{"compound": "AgYTe₂ (001) with a ScAlN₂ (110) [wurtzite (10-10)] overlayer", "method": "ML-r2SCAN+rVV10", "remark": "this method failed a lab check", "work of separation per unit area [J/m2]": 1.11}
{"compound": "AgSbSe2F6", "space_group": "C2/c", "method": "ML-r²SCAN", "me* [m_0]": 1.78}